These calculated values have been blurred a little, so none is exact

wurtzite GaN, B on Ga's site next to Mn on Ga's site by approximate HSE06 -> +1/0 level, VBM-referenced 0.83 eV